ML estimates (not calculations)

compound; symmetry; system; functional; electron work function [eV]
LiEu2Pd3; #166; (0001) face; ML-DFT-r2SCAN; 2.56